crystal & symmetry & case & theory & VBM depth below vacuum [eV] \\
\hline
C4H18B2P2 & P21/c & (010) surface, from the bulk band edges & ML-HSE06 & 7.21 \\